These calculated values have been blurred a little, so none is exact.

Approximate r2SCAN (Ansatz, on VASP's structure) | sample 1 of silicon contacted by amorphous Co₀.₅₀Si₀.₅₀ with the Si atom at site 2 of plane 1 (adjacent to 3 Co and 4 Si) replaced by In | electron SBH shift | -0.08 eV
Approximate DFT-HSE06 E_bind (Fermi level at the host's own trapped hole's level, isolated defects minus complex) for a complex of an oxygen interstitial and an oxygen interstitial in beta-Ga₂O₃ (C2/m, monoclinic): about -0.3 eV.
The E_F − E_v at the interface obtained with approximate r2SCAN+rVV10 with HSE06 band edges for a film of tetragonal YSi₂(103) on monoclinic AlNbO₄(001) (remark: this method failed a lab check: a barrier's change between two metals on one substrate) is 4.69 eV.
For 1L-In2Se3-up/1L-BiTeI (remark: this method failed a lab check: barrier for holes), the E_v(BiTeI) - E_v(In₂Se₃-up) at the approximate r2SCAN+rVV10 with HSE06 band edges level of theory is about 0.65 eV.
